Calculated results with some random noise added

## β-Ga2O3, first-neighbour pair formed by the Li_Ga substitutional defect and the Sn-on-Ga substitution
approximate HSE06 results
transition level above valence band (+1/0): 0.84 eV

## HfZrO4 (space group Pc), interstitial In in the +1 charge state, ordered ferroelectric
approximate r2SCAN results
diffusion barrier (along [1 0 0]): 1.69 eV

## Y2O3 (space group Ia-3), migration of interstitial In, bixbyite, charge +1
approximate r2SCAN results
energy barrier for diffusion (excluding formation) (in all three dimensions): 1.25 eV

## wurtzite AlN (space group P63mc), nearest-neighbor pair of a missing aluminum atom and scandium in place of one aluminum atom
approximate HSE06 results
remark: Sc_Al–v_Al can rearrange into a lower defect
position of the +1/0 level above the VBM: 1.08 eV

## InGaZnO4 (space group P2/m), complex of Al on the Ga site and substitutional Al on the Zn sublattice, an ordered alloy
approximate HSE06 results
energy released by the reaction Al_Ga(0) + Al_Zn(+1) → Al_Ga–Al_Zn(+1): -0.6 eV

## 4H-SiC (space group P63mc), P substituting for Si next to P replacing a Si atom
approximate HSE06 results
fixed-charge binding energy for P_Si(+1) + P_Si(+1) → P_Si–P_Si(+2): -0.79 eV

## monoclinic HfO2, C_O substitutional defect in the first coordination shell of interstitial H
approximate HSE06 results
binding energy in the neutral charge state: 3.7 eV

## germanium, B_Ge-F_i complex
approximate HSE06 results
(0/-2) level measured from the valence band maximum: 0.17 eV

## α-quartz SiO2, interstitial F next to interstitial F
approximate HSE06 results
remark: the host may rearrange around F_i–F_i(0); F_i can rearrange into a lower defect
neutral binding energy: 2.08 eV

## litharge-type SnO, first-neighbour pair formed by substitutional Y on the Sn site and Y at a site normally held by Sn
approximate HSE06 results
neutral binding energy: 1.23 eV

## B4 ZnO, Ag-on-Zn substitution as a nearest neighbour of the In_Zn substitutional defect
approximate HSE06 results
binding energy when E_F lies at the valence band's top: -0.22 eV

## YOF, Hf interstitial carrying total charge +2, rhombohedral, unpaired electrons: 2
approximate HSE06 results
remark: If the spin changes on the way, to 0 unpaired electrons, the barrier in r2SCAN could be as low as 3.91 eV
rate-limiting migration barrier (within the (0 0 1) plane): 3.95 eV